an ML model of a learned potential gives amorphous Si76Y14Ti5La5 oxide a density of 2.8 g/cm³.
an ML model of a learned potential gives melt-quenched amorphous S₆₀Se₂₃Ga₁₀Si₇ a density of 2.7 g/cm³.
an ML model of a learned potential gives melt-quenched amorphous S₆₈Sb₂₃As₉ a density of 3.5 g/cm³.
an ML model of a learned potential predicts that melt-quenched amorphous Se₆₂Te₂₆Ge₈As₄ has a density of 4.6 g/cm³.
an ML model of a learned potential predicts that melt-quenched amorphous S₉₂Ge₈ has a density of 2.1 g/cm³.
an ML model of a learned potential gives amorphous La52Si29Sr19 oxynitride with 20% N a density of 5.1 g/cm³.
an ML model of a learned potential predicts that melt-quenched amorphous Si₀.₆₁Y₀.₃₉OxNy (N/(N+O) = 0.32) has a density of 3.8 g/cm³.
an ML model of a learned potential predicts that melt-quenched amorphous Se₆₆As₂₄Ge₁₀ has a density of 4.1 g/cm³.
an ML model of a learned potential predicts that melt-quenched amorphous Si₀.₆Y₀.₄OxNy (N/(N+O) = 0.37) has a density of 3.8 g/cm³.
an ML model of a learned potential predicts that melt-quenched amorphous ZrO₂-SiO₂-SrO (36 mol% SiO₂ and 19 mol% SrO, balance ZrO₂) has a density of 4.1 g/cm³.
an ML model of a learned potential predicts that amorphous Mg66Si34 oxynitride with 19% N has a density of 2.8 g/cm³.
an ML model of a learned potential predicts that amorphous Si68Sc24Mg8 oxynitride with 20% N has a density of 2.8 g/cm³.